Estimated by a model fitted to DFT

We ran estimated r²SCAN+rVV10 on I4/mcm Ba3SiO5(110) on C2/c BiO2(100) and found that its work of separation is 1.5 J/m².
When a film of Ni3Si(110) (Pm-3m) on Sn(100) (I41/amd) is calculated with estimated r²SCAN+rVV10, the work of separation is 3.1 J/m².
When P213 RuSi(100) on F-43m Li2AgSb(100) is calculated with estimated r²SCAN+rVV10, the work of separation is 2.2 J/m².
When P-3m1 Ti2O(01-11) on I41/amd CaCrO4(110) is calculated with estimated r²SCAN+rVV10 (remark: this method failed a lab check: work of separation), the work of separation is 2.4 J/m².
When a film of Cs2S3(010) (Cmc21) on NaYS2(10-14) (R-3m) is calculated with estimated r²SCAN+rVV10, the work of separation is 0.5 J/m².
We ran estimated r²SCAN+rVV10 on a film of W(111) (Im-3m) on SnO(001) (P4/nmm) (remark: this method failed a lab check: work of separation) and found that its work of separation is 1.4 J/m².
When a film of Ti5Se4(110) (I4/m) on HfB2(11-20) (P6/mmm) is calculated with estimated r²SCAN+rVV10, the work of separation is 2.1 J/m².
When a film of Co(100) (Fm-3m) on CdSe(10-10) (P63mc) is calculated with estimated r²SCAN+rVV10 (remark: this method failed a lab check: work of separation), the work of separation is 1.5 J/m².
When a film of YPt2(110) (Fd-3m) on Cr3C(011) (Pnma) is calculated with estimated r²SCAN+rVV10, the work of separation is 4.1 J/m².
We ran estimated r²SCAN+rVV10 on a film of Ni3P(110) (I-4) on Ag(110) (Fm-3m) and found that its work of separation is 2 J/m².
We ran estimated r²SCAN+rVV10 on a film of SrHBr(001) (P4/nmm) on ScPO4(110) (I41/amd) and found that its work of separation is 0.3 J/m².
We ran estimated r²SCAN+rVV10 on a film of La(0001) (P63/mmc) on Hf5Te4(110) (I4/m) and found that its work of separation is 1.6 J/m².
We ran estimated r²SCAN+rVV10 on a film of PtSe2(0001) (P-3m1) on SrAg5(0001) (P6/mmm) and found that its work of separation is 1.1 J/m².
We ran estimated r²SCAN+rVV10 on a film of Pd3S(001) (Cmcm) on Ca2PI(10-14) (R-3m) (remark: this method failed a lab check: work of separation) and found that its work of separation is 1.6 J/m².
We ran estimated r²SCAN+rVV10 on a film of NiSi2(110) (Fm-3m) on V2B3(010) (Cmcm) and found that its work of separation is 3.9 J/m².
When P63/mmc Ru(10-11) on R-3m RbHoS2(0001) is calculated with estimated r²SCAN+rVV10 (remark: this method failed a lab check: work of separation), the work of separation is 0.4 J/m².